These calculated values have been blurred a little, so none is exact

Si3N4 (space group P63/m), O interstitial in the -2 charge state, β-phase by approximate r2SCAN => migration energy (along [0 0 1]) 0.74 eV
BeO, Sc_Be with a neighbouring V_Be carrying total charge -1, wurtzite by approximate HSE06 => migration barrier (within the (0 0 1) plane) 2.33 eV
HfZrO4 (space group Pc), Y on the Zr sublattice immediately neighbouring the Al-on-Zr substitution, an ordered alloy by approximate HSE06 => binding energy in the neutral charge state 1.3 eV
rutile TiO2, Nb at a site normally held by Ti next to Al on the Ti sublattice by approximate HSE06 (remark: sensitive to the host's soft mode) => transition level for +2/+1 relative to the VBM 0.16 eV
zinc-blende GaAs, 1NN complex of one Zn atom in place of a host Ga atom with In on the Ga sublattice by approximate HSE06 => energy lowering upon pairing, In_Ga(0) + Zn_Ga(-1) → In_Ga–Zn_Ga(-1) -0.21 eV
rhombohedral LaAlO3, Mg_Al substitutional defect and a single Al vacancy side by side by approximate HSE06 => energy released by the reaction Mg_Al(-1) + v_Al(-3) → Mg_Al–v_Al(-4) -0.18 eV
hexagonal La2O3, substitutional Si on the La sublattice next to substitutional Si on the La sublattice by approximate HSE06 (remark: the host may rearrange around Si_La–Si_La(-2)) => transition level below conduction band (0/-2) 0.42 eV
m-HfO2, Ti in place of one Hf atom next to Y on the Hf site by approximate HSE06 => energy gain upon Ti_Hf(-1) + Y_Hf(-1) → Ti_Hf–Y_Hf(-2) -0.5 eV
4H-SiC, N_C-O_C pair by approximate HSE06 => charge-neutral pair binding energy 0.44 eV
alpha-Al2O3, substitutional Ge on the Al site and Ca occupying one Al site side by side by approximate HSE06 => binding energy, neutral complex from neutral partners 5.6 eV
litharge-type SnO, Ga_Sn-K_Sn complex by approximate HSE06 => energy released by the reaction Ga_Sn(-1) + K_Sn(-1) → Ga_Sn–K_Sn(-2) -0.22 eV
c-BN, Be on B's site next to C on N's site by approximate HSE06 => -1/-2 thermodynamic level (from VBM) 3.18 eV
beta-Ga2O3, S_O-Zn_Ga pair by approximate HSE06 => charge-conserving binding energy for S_O(0) + Zn_Ga(-1) → S_O–Zn_Ga(-1) 0.58 eV
zinc-blende ZnTe, Cl_Te with a neighbouring V_Te [+3] by approximate r2SCAN (remark: The guest and the vacancy have formal charges of one sign, so they may repel, and be kept together only by the definition; The lowest form's or the saddle's largest moves, in the smaller cell and then in HSE06, add up to over 0.8 Å, so HSE06's value is less sure) => kinetic barrier to long-range diffusion (in all three dimensions) 1.35 eV
zircon, ZrSiO4, interstitial Ga atom in the +3 charge state by approximate HSE06 => long-range migration barrier (along [0 0 1]) 0.17 eV
silicon, nearest-neighbor pair of a vacant silicon site and aluminum substituting for silicon by approximate HSE06 => binding energy (positive if they attract) (Fermi level at mid-gap) 1.33 eV
wurtzite GaN, Cd on Ga's site next to Li on Ga's site by approximate HSE06 => complex binding energy for total charge -2 -0.27 eV
monoclinic ZrO2, substitutional Ge on the Zr sublattice paired with substitutional La on the Zr sublattice by approximate HSE06 => binding energy (attraction positive) for Ge_Zr(-2) + La_Zr(-1) → Ge_Zr–La_Zr(-3) -0.05 eV
GeO2 (space group P42/mnm), Li in interstitial configuration, q = +1, rutile by approximate r2SCAN => migration barrier (along [0 0 1]) 0.87 eV
Sc2O3, C_O with a neighbouring V_O in the 0 charge state, bixbyite by approximate HSE06 => migration barrier (in all three dimensions) 2.99 eV
wurtzite ZnO, Cu substituting for Zn with substitutional Al on the Zn site as its nearest neighbour by approximate HSE06 => location of ε(+1/0) above the valence band edge 2.15 eV
diamond (C), O on the C sublattice paired with the Be-on-C substitution at nearest-neighbour distance by approximate HSE06 => binding energy (positive if they attract) (Be_C(-1) + O_C(0) → Be_C–O_C(-1)) 4.84 eV
InP (space group F-43m), substitutional Ge on the In sublattice diffusing with a In vacancy [-2], zinc-blende by approximate r2SCAN => migration barrier (in all three dimensions) 2.61 eV
orthorhombic Si2N2O, O atom occupying a N site paired with a missing Si atom by approximate HSE06 (remark: O_N–v_Si can rearrange into a lower defect; v_Si can rearrange into a lower defect) => fixed-charge binding energy (q = 0) 2.88 eV